A fitted model's guesses for known or invented materials (not simulated directly)

YH2/GaP(110) / ML-r2SCAN / interface energy -0.16 J/m²
VNi3/Ga2AsSb(110) / ML-r2SCAN / interface energy 0.76 J/m²
PdSn/ZnSe(001) / ML-r2SCAN / interface energy 0.98 J/m²
Zr2Si on Ga2AsSb(001) / ML-r2SCAN / interface energy 0.20 J/m²
Fe/H-terminated diamond(111) / ML-r2SCAN / interface energy 3.35 J/m²
HfZn2/AlGaN2(0001) / ML-r2SCAN / interface energy -0.51 J/m²
NbSi2/ZnTe(001) / ML-r2SCAN / interface energy 1.55 J/m²
HfB2 on GaAs(110) / ML-r2SCAN / interface energy 1.78 J/m²
CuGa2/AlGaSb2(110) / ML-r2SCAN / interface energy 0.68 J/m²
ZrCr2/ZnTe(110) / ML-r2SCAN / interface energy 0.45 J/m²
Zr5Ge3/InGaAs2(110) / ML-r2SCAN / interface energy 0.16 J/m²
Mg5Ga2/Si(001) / ML-r2SCAN / interface energy 0.75 J/m²
TiNi/CdZnTe2(001) / ML-r2SCAN / interface energy 0.52 J/m²
AuCu3 on InP(110) / ML-r2SCAN / interface energy 0.83 J/m²
NbPt2/Ga2AsSb(001) / ML-r2SCAN / interface energy 0.80 J/m²
NiB/Si(111), with Zr segregated at the interface / ML-r2SCAN / interface energy 0.15 J/m²